According to ML-r²SCAN, Y₂Rh₄Ga₃Ge in P-4m2 has a bulk modulus of 140 GPa.

At the ML-HSE06 level, BaSr₂CrF₈ in P-1 shows a predicted band gap of 4.61 eV.

At the ML model of the study of adsorption in HSE06 (starting from r2SCAN's structures) level, the GaTa₃O₉ (010) surface in P2/c shows an adsorption energy of H2O by HSE06 of -0.98 eV.

According to ML-r2SCAN+rVV10, from the Fermi surface, Sc₅Co₂Te in I4/mcm has a mean plasma frequency of 1.73 eV.

At the ML-r²SCAN level, RhIrPt₂ in P4/nmm shows a shear modulus of 127 GPa.

According to ML-r2SCAN+rVV10, Na₂SrAg₂As₂ in P2₁ has a hole mass of 0.42 m_e.

According to ML-r²SCAN, the yttrium–zirconium anti-site defect pair in Y₂ZrS₅ in Pnma (charge: 0) has an energy to exchange two nearby atoms of 0.97 eV.

According to ML-r²SCAN, amorphous SiO2/HfO2 with an oxide layer of 50% Ge and 50% V, at 3.6×10¹⁴ cations/cm² (remark: a learned potential made the glass; this method failed a lab check; the HfO2 is largely crystalline) has a threshold shift of -0.179 V.

According to ML-r²SCAN, Ir₂Pd₂Zn₃ in P-1 has a plasma frequency of 3.75 eV.

At the ML-r2SCAN+rVV10 level, amorphous Zn64Sn18P18 oxide (remark: a learned potential made the glass) shows a formation energy of -1.88 eV/atom.

At the ML-r2SCAN+rVV10 level, nickel(001) on top of Sn-terminated zirconium tin carbide (0001) (remark: this method failed a lab check) shows a work of separation of 3.58 J/m².

According to ML-HSE06 + spin-orbit coupling, the InGaAs (In content 31.25%)/germanium heterojunction on Si₀.₂₅Ge₀.₇₅(001) (remark: this method failed a lab check) has a hole barrier from the first layer into the second of -0.41 eV.

According to ML-r²SCAN, the ScNb₇ (10-11) surface in R-3m has a work function of 3.62 eV.

At the ML-r2SCAN+rVV10 level, Pnnm copper diselenide (101) on a P4₂/mnm tin dioxide (100) substrate (remark: this method failed a lab check) shows a work of separation of 0.47 J/m².

At the ML-r2SCAN+rVV10 level, the RbFePuS₃ (10-1) surface in P2₁/m shows a surface energy of 0.48 J/m2.

At the ML-HSE06 + spin-orbit coupling level, the HgCdTe (Hg content 62.5%)/magnesium telluride heterojunction on MgTe(110) (remark: this method failed a lab check) shows a hole barrier from the first layer into the second of 1.08 eV.